Values estimated by a neural network (not first-principles results).

Calculations on the (21-31) surface plane of selenium trioxide in R-3c, no. 167 with ML-r2SCAN+rVV10 yield an ionisation energy of 8.1 eV.
Calculations on the (110) surface plane of As7Cd2I in P213, no. 198 with ML-r2SCAN yield an ionisation energy of 5.3 eV.